Output of a DFT surrogate for known or invented materials.

According to ML-r2SCAN with HSE06 band edges, Ru2B3 on InGaAs2(001) (remark: this method failed a lab check) has a Schottky barrier Φn of -0.09 eV.

According to ML-r2SCAN with HSE06 band edges, the interface between Zr₃Ir and InGaAs₂(001) (remark: this method failed a lab check) has a Schottky barrier Φn of -0.19 eV.

According to ML-r2SCAN with HSE06 band edges, the interface between HfC and Si(111) (remark: this method failed a lab check) has a Schottky barrier Φn of 0.35 eV.

According to ML-r2SCAN with HSE06 band edges, the interface between TiAl₂ and Ga₂AsP(110) (remark: this method failed a lab check) has a Schottky barrier Φn of 0.82 eV.

According to ML-r2SCAN with HSE06 band edges, the interface between V₅Si₃ and c-BN(001) (remark: this method failed a lab check) has a Schottky barrier Φn of 3.08 eV.

According to ML-r2SCAN with HSE06 band edges, SnP3 on c-BN(110) (remark: this method failed a lab check) has a Schottky barrier Φn of 2.66 eV.

According to ML-r2SCAN with HSE06 band edges, the interface between Cr₃Ge and Cd₂SeTe(110) (remark: this method failed a lab check) has a Schottky barrier Φn of -0.15 eV.

At the ML-r2SCAN with HSE06 band edges level, the interface between NbCrN and InP(001) (remark: this method failed a lab check) shows a Schottky barrier Φn of 0.26 eV.

According to ML-r2SCAN with HSE06 band edges, the interface between NbZn₃ and AlGaN₂(0001) (remark: this method failed a lab check) has a Schottky barrier Φn of 1.77 eV.

At the ML-r2SCAN with HSE06 band edges level, the interface between V₃Si and GaN(000-1) (remark: this method failed a lab check) shows a Schottky barrier Φn of 0.78 eV.

According to ML-r2SCAN with HSE06 band edges, the interface between VNi₃ and AlGaAs₂(110) (remark: this method failed a lab check) has a Schottky barrier Φn of 0.82 eV.

According to ML-r2SCAN with HSE06 band edges, the interface between ScGa₂ and α-Ga₂O₃(0001) (remark: this method failed a lab check) has a Schottky barrier Φn of 0.07 eV.

At the ML-r2SCAN with HSE06 band edges level, the interface between NbAl₃ and ZnTe(110) (remark: this method failed a lab check) shows a Schottky barrier Φn of 0.99 eV.

At the ML-r2SCAN with HSE06 band edges level, the interface between ScAu and β-Ga₂O₃(-201) (remark: this method failed a lab check) shows a Schottky barrier Φn of -0.27 eV.

At the ML-r2SCAN with HSE06 band edges level, the interface between MgAg and Si(001), with Y segregated at the interface (remark: this method failed a lab check) shows a Schottky barrier Φn of 0.32 eV.

According to ML-r2SCAN with HSE06 band edges, the interface between RuGa and GaN(000-1) (remark: this method failed a lab check) has a Schottky barrier Φn of 1.58 eV.

According to ML-r2SCAN with HSE06 band edges, the interface between Ti₃Sb and Ge(110) (remark: this method failed a lab check) has a Schottky barrier Φn of 0.53 eV.

According to ML-r2SCAN with HSE06 band edges, the interface between RhBi and 4H-SiC(000-1) (remark: this method failed a lab check) has a Schottky barrier Φn of 1.27 eV.

At the ML-r2SCAN with HSE06 band edges level, the interface between Nb₃Pt and CdTe(001) (remark: this method failed a lab check) shows a Schottky barrier Φn of 0.51 eV.

According to ML-r2SCAN with HSE06 band edges, Mo5Si3 on In2AsP(110) (remark: this method failed a lab check) has a Schottky barrier Φn of -0.12 eV.

At the ML-r2SCAN with HSE06 band edges level, WRh3 on AlN(0001) (remark: this method failed a lab check) shows a Schottky barrier Φn of 3.25 eV.

According to ML-r2SCAN with HSE06 band edges, ZrGe on InP(001) (remark: this method failed a lab check) has a Schottky barrier Φn of 0.31 eV.

According to ML-r2SCAN with HSE06 band edges, Zr on H-terminated diamond(001) (remark: this method failed a lab check) has a Schottky barrier Φn of 4.23 eV.

According to ML-r2SCAN with HSE06 band edges, the interface between ZrGa₂ and AlAs(001) (remark: this method failed a lab check) has a Schottky barrier Φn of 0.71 eV.